crystal	symmetry	method	smallest principal plasma frequency [eV]
intermetallic ScZr3Pt2	Pmc21	ML-DFT (r2SCAN)	1.95
intermetallic Mg2YNi	Pnma	ML-DFT (r2SCAN)	2.48